# Values estimated by a neural network for materials that may not exist

When PdSb2S2O4F12 [P-1, #2] is calculated with ML-r²SCAN+U+rVV10, the Pugh's ductility index (B/G) is 2.35.

We ran ML-r2SCAN on ZnPr2BaO5 [I4/mcm, #140] and found that its Pugh's ductility index (B/G) is 1.92.

When AgSc3Cu2 [R-3m, #166] is calculated with ML-r2SCAN, the Pugh's ductility index (B/G) is 2.46.

When Ca5Cu3 [P4/mmm] is calculated with ML-r2SCAN, the Pugh's ductility index (B/G) is 1.79.

When GaCr2AlSc4 [Amm2, #38] is calculated with ML-r2SCAN, the Pugh's ductility index (B/G) is 1.63.

We ran ML-r²SCAN+U on AlGaTe22Se6 [I-42m] and found that its Pugh's ductility index (B/G) is 2.30.

We ran ML-r2SCAN on IrY3 [Pnma, #62] and found that its Pugh's ductility index (B/G) is 2.85.

When Ni4AlC2Bi [P-6m2] is calculated with ML-r2SCAN, the Pugh's ductility index (B/G) is 2.93.

We ran ML-r2SCAN on RuCoCaSi2 [I-4m2, #119] and found that its Pugh's ductility index (B/G) is 1.52.

When Nb4Ni4La3O2 [I4/mmm, #139] is calculated with ML-r2SCAN, the Pugh's ductility index (B/G) is 2.53.

When C24H38Cu4Br6N4S4 [P-1, #2] is calculated with ML-r²SCAN+rVV10, the Pugh's ductility index (B/G) is 2.36.

We ran ML-r2SCAN on Sr3Li2La3NpAg3Se12 [C2/m] and found that its Pugh's ductility index (B/G) is 2.00.

We ran ML-r²SCAN+rVV10 on chromium antimony trisulfide [Pnma, #62] and found that its Pugh's ductility index (B/G) is 1.48.

When Tb2Ni2In [Cmmm] is calculated with ML-r2SCAN, the Pugh's ductility index (B/G) is 2.23.

We ran ML-r²SCAN+rVV10 on ZnCuBa2 [P6_3/mmc, #194] and found that its Pugh's ductility index (B/G) is 3.63.

We ran ML-r2SCAN on Rh6MoLi [P4/mmm, #123] and found that its Pugh's ductility index (B/G) is 1.81.

When EuSnWO6 [P-31c] is calculated with ML-r²SCAN+U, the Pugh's ductility index (B/G) is 2.41.

We ran ML-r2SCAN on MoGa3 [Imm2] and found that its Pugh's ductility index (B/G) is 1.69.

When Ga2CuPdSr [P-3m1, #164] is calculated with ML-r2SCAN, the Pugh's ductility index (B/G) is 2.68.

When V5Nb11 [P4/mmm] is calculated with ML-r2SCAN, the Pugh's ductility index (B/G) is 5.43.

We ran ML-r2SCAN on CaRu2Si [Cmcm, #63] and found that its Pugh's ductility index (B/G) is 2.25.

When Hf3PdNi2Te2Ga [Amm2] is calculated with ML-r2SCAN, the Pugh's ductility index (B/G) is 2.31.

When Ga2Ca2LiH5 [P4_2/nmc, #137] is calculated with ML-r2SCAN, the Pugh's ductility index (B/G) is 1.33.

We ran ML-r2SCAN on Pt3Cu4Co12Se25 [Pm, #6] and found that its Pugh's ductility index (B/G) is 2.38.

We ran ML-r2SCAN on Al2Zr4CuSc [R-3m, #166] and found that its Pugh's ductility index (B/G) is 2.43.

We ran ML-r2SCAN on Ti18Ga3Fe8Pt13 [Pm-3] and found that its Pugh's ductility index (B/G) is 2.51.

When O6H3N2SBr [P-1, #2] is calculated with ML-r²SCAN+rVV10, the Pugh's ductility index (B/G) is 1.90.

We ran ML-r2SCAN on Zn3Pd2OsSc3 [Cmme, #67] and found that its Pugh's ductility index (B/G) is 3.04.

When C13H12KN3S2 [P-1, #2] is calculated with ML-r²SCAN+rVV10, the Pugh's ductility index (B/G) is 2.43.

We ran ML-r2SCAN on Zn3EuC [Pm-3m, #221] and found that its Pugh's ductility index (B/G) is 1.71.

We ran ML-r2SCAN on Gd3Y2Tl5InIr2 [C2/c] and found that its Pugh's ductility index (B/G) is 2.32.

When InRh6Ge [Pm-3, #200] is calculated with ML-r2SCAN, the Pugh's ductility index (B/G) is 2.62.